Estimated by a model fitted to DFT

[estimated r²SCAN+rVV10] trigonal Er2O2Se(0001) on hexagonal ZnO(0001)B: work of separation = 1.61 J/m^2
[estimated r²SCAN+rVV10] Im-3m Fe(100) on Fm-3m NaF(100) (remark: this method failed a lab check: work of separation): work of separation = 0.23 J/m^2